| Crystal | Theory | Remark | Result |
|---|---|---|---|
| amorphous La<sub>0.47</sub>Si<sub>0.46</sub>Ti<sub>0.07</sub>O<sub>1.765</sub> | ML-HSE06 | a learned potential made the glass | estimated electronic band gap taking tail states into account 5.19 eV |
| amorphous Mg<sub>0.66</sub>Al<sub>0.25</sub>Si<sub>0.09</sub>O<sub>1.215</sub> | ML-HSE06 | a learned potential made the glass | estimated electronic band gap taking tail states into account 4.68 eV |
| amorphous Si<sub>0.74</sub>Ti<sub>0.26</sub>O<sub>2</sub> | ML-HSE06 | a learned potential made the glass | estimated electronic band gap taking tail states into account 4.95 eV |
| amorphous Ge<sub>0.08</sub>As<sub>0.31</sub>Sb<sub>0.09</sub>Te<sub>0.46</sub>Se<sub>0.06</sub> | ML-r²SCAN+D3 | a learned potential made the glass | estimated E<sub>g</sub> excluding tail states 1.08 eV |
| amorphous Ge<sub>0.19</sub>Sb<sub>0.23</sub>Te<sub>0.58</sub> | ML-HSE06 | a learned potential made the glass | estimated E<sub>g</sub> excluding tail states 1.21 eV |
| amorphous Ge<sub>0.17</sub>Si<sub>0.12</sub>As<sub>0.05</sub>Se<sub>0.11</sub>S<sub>0.55</sub> | ML-HSE06 | a learned potential made the glass | estimated E<sub>g</sub> excluding tail states 2.99 eV |
| glassy gallium-antimony-tellurium (32 at.% Ga, 11 at.% Sb and 57 at.% Te) | ML-r²SCAN+D3 | a learned potential made the glass | estimated E<sub>g</sub> excluding tail states 1.27 eV |
| amorphous SiMgYTiO<sub>x</sub>N<sub>y</sub> (Si:Mg:Y:Ti = 62:17:17:4, O:N = 64:36) | ML-r²SCAN | a learned potential made the glass | estimated electronic band gap taking tail states into account 2.67 eV |
| amorphous As9Te68S23 | ML-r²SCAN+D3 | a learned potential made the glass | estimated E<sub>g</sub> excluding tail states 0.99 eV |
| amorphous Ge<sub>0.07</sub>As<sub>0.14</sub>Te<sub>0.79</sub> | ML-r²SCAN+D3 | a learned potential made the glass | estimated E<sub>g</sub> excluding tail states 0.92 eV |
| amorphous Si62Al28La10 oxide | ML-r²SCAN | a learned potential made the glass | estimated electronic band gap taking tail states into account 4.34 eV |
| amorphous Si39Mg37Ta24 oxynitride with 23% N | ML-r²SCAN | a learned potential made the glass | estimated electronic band gap taking tail states into account 3.02 eV |
| amorphous Ti<sub>0.56</sub>Si<sub>0.44</sub>O<sub>2</sub> | ML-HSE06 | a learned potential made the glass | estimated electronic band gap taking tail states into account 4.32 eV |
| amorphous Ti62Si23Mg15 oxide | ML-r²SCAN | a learned potential made the glass | estimated electronic band gap taking tail states into account 2.93 eV |
| amorphous Si<sub>0.52</sub>Y<sub>0.28</sub>Ta<sub>0.2</sub>O<sub>1.96</sub> | ML-HSE06 | a learned potential made the glass | estimated electronic band gap taking tail states into account 5.27 eV |
| amorphous Si<sub>0.25</sub>As<sub>0.31</sub>Se<sub>0.44</sub> | ML-r²SCAN+D3 | a learned potential made the glass | estimated E<sub>g</sub> excluding tail states 1.91 eV |